Estimates from a network trained on simulations for possibly hypothetical materials.

interface between Ag(001) and Pd$_{2}$Si(0001) by ML-r2SCAN+rVV10 (remark: this method failed a lab check) => work of adhesion (at most twice the metal's surface energy) 2.25 J/m²